Values estimated by a neural network for materials that may not exist:

compound  functional  work function difference (film minus the substrate) [eV]
P63/mmc PdTe(10-10) on a Fm-3m HoTe(100) substrate  ML-r²SCAN+rVV10  1.63
P63/mmc Co(0001) on a Fd-3m YTi2(111) substrate  ML-r²SCAN+rVV10  1.60
Pm-3m BaMoO3(111) on a Fm-3m Au(111) substrate  ML-r²SCAN+rVV10  -1.34
Pm-3m AuZn(110) on a P-3m1 Ta2C(0001) substrate, coincidence cell 4  ML-r²SCAN+rVV10  -0.19
I41/amd Sn(110) on a Fm-3m Al(100) substrate  ML-r²SCAN+rVV10  0.18
I4/mmm In(101) on an Im-3m K(110) substrate, coincidence cell 3  ML-r²SCAN+rVV10  1.53
P4/mmm FeNi(101) on a P42/mnm CrO2(110) substrate, coincidence cell 2  ML-r²SCAN+rVV10  -1.14
P63/mmc C(0001) on C2/m CoGe(100)  ML-r²SCAN+rVV10  -0.48
Pnma Ni2Si(100) on Fm-3m TiN(100)  ML-r²SCAN+rVV10  1.76
Im-3m Mo(100) on a P4/mmm PdHg(111) substrate  ML-r²SCAN+rVV10  -0.60
Fm-3m NbN(100) on Fm-3m ZrB12(100)  ML-r²SCAN+rVV10  -1.53
Cmcm FeAl6(001) on P63/mmc ScTe(10-11)  ML-r²SCAN+rVV10  1.25